Learned estimates of DFT results for known or invented materials (not calculations):

compound & symmetry & case & theory & remark & result \\
\hline
hexagonal V$_2$AlC(0001) on tetragonal NaMgAs(001) & - & - & ML-r2SCAN+rVV10 with HSE06 band edges & this method failed a lab check & electron barrier 0.0 eV \\
stack of two Li$_2$SeO$_3$ monolayers & - & - & ML-r2SCAN+rVV10 & this method failed a lab check & work of separation 0.25 J/m² \\
L10 MnPt(001) on hexagonal MoS$_2$(0001) & - & - & ML-r2SCAN+rVV10 with HSE06 band edges & this method failed a lab check & electron barrier 0.6 eV \\
In$_{0.5}$Ga$_{0.5}$As$_{0.0625}$Sb$_{0.9375}$/GaSb heterojunction, (001) orientation, at the in-plane lattice constant of AlSb & - & - & ML-HSE06+SOC & this method failed a lab check & hole barrier from the first layer into the second 0.1 eV \\
bilayer CuCN2H3 & - & - & ML-r2SCAN+rVV10 & this method failed a lab check & work of separation 0.35 J/m² \\
Sc$_4$Pd$_2$CuIn & No. 166 & - & ML-DFT-r2SCAN & - & plasma frequency 4.3 eV \\
perovskite lutetium chromite & - & - & ML-r2SCAN+U and HSE06 & - & electronic permittivity 4.6 \\
BaInC & R-3m & (01-12) surface & ML-r2SCAN+rVV10 & - & work function 2.7 eV \\
Mg$_8$B$_5$N$_{10}$I & No. 74 & beryllium-for-boron substitution ($\mathrm{Be_{B}}$), at the chemical potential limit most favorable to the defect & ML-r2SCAN with HSE06 band edges & further charges may be stable & formation energy with Fermi level in mid gap 2.2 eV \\
Tl$_2$ThSnS$_4$ & No. 10 & - & ML-r2SCAN+rVV10 & - & mean electron effective mass 0.5 m_e \\
SrMoF$_7$ & No. 4 & - & ML-r2SCAN+U and HSE06 & - & static dielectric constant 9 \\
In$_{0.25}$Ga$_{0.75}$As/In$_{0.1875}$Al$_{0.8125}$P heterojunction, (001) orientation, at the in-plane lattice constant of GaAs & - & - & ML-HSE06+SOC & this method failed a lab check & hole barrier from the first layer into the second 0.9 eV \\
MnCo$_2$Ir & No. 123 & - & ML-DFT-r2SCAN & - & estimated band gap 0.0 eV \\
LiAl5Si8O24 & Fmm2 & - & ML-r2SCAN+U+rVV10 & - & bulk modulus 70 GPa \\
Hf$_2$InAg$_6$BiO$_{10}$ & No. 146 & - & ML-DFT-r2SCAN & - & hole mass 2.2 m_e \\
CaCuO$_2$ & No. 141 & T/K = 300 & ML-r2SCAN+U & - & isotopically pure lattice thermal conductivity 9 W/(m K) \\